Output of a DFT surrogate for possibly hypothetical materials:

[ML-GGA-PBEsol] Sc4Ga3CuNi18Pt6 in P4/mmm: bulk modulus = 202 GPa
[ML-r²SCAN] cobalt in platinum at 400 K: free energy of segregation to grain boundaries = 0.04 eV
[ML-r²SCAN] TaHf2(PO4)3 in R-3c: hole mass = 4.1 m_e
[ML-r2SCAN+rVV10] P-3m1 ZrS2(0001) on C2/c SrAl4O7(110), fit 2 (remark: this method failed a lab check): work of separation = 0.47 J/m²
[ML-r2SCAN+rVV10 with HSE06 band edges] Al3Sc (111) on C (111) (diamond structure): electron barrier = 3.88 eV
[ML-r2SCAN+rVV10] C6H7PbCl2NS in P-1: bulk modulus = 16.5 GPa
[ML-r²SCAN] TcIn2 in P63/mmc: resistivity at 300 K = 68 μΩ cm
[ML-r2SCAN+rVV10 with HSE06 band edges] monolayer MoTe2 on PdBi2 (remark: this method failed a lab check): electron barrier = 0.37 eV
[ML-r²SCAN] Sr2Pd4AuAs3 in P-4m2: bulk modulus = 97 GPa
[ML-HSE] (100)-oriented NiS surface in P42/mmc, from the bulk band edges: ionization potential = 6.34 eV
[ML-r²SCAN] Pu5AsS4 in Fmmm: formation energy = -1.96 eV per atom
[ML-r2SCAN+rVV10] Fd-3m MgAl2O4 (111) on an I-42d CuInS2 (101) substrate, lattice match 2 (remark: this method failed a lab check): work of separation = 1.83 J/m²
[ML-r2SCAN with HSE06's shift] amorphous SiO2-Li2O (molar ratio 96.4:3.6) (remark: a learned potential made the glass; this method failed a lab check): predicted Tauc gap = 7.75 eV
[ML-r²SCAN] BaHf4(AsO4)6 in R-3: static dielectric constant = 10.9
[ML-r2SCAN+rVV10] amorphous PO1.79N0.48 (remark: a learned potential made the glass): Young's modulus = 74 GPa
[ML-r2SCAN with HSE06 band edges] ScB2/F-terminated diamond (110) stack (remark: this method failed a lab check): electron barrier = 1.44 eV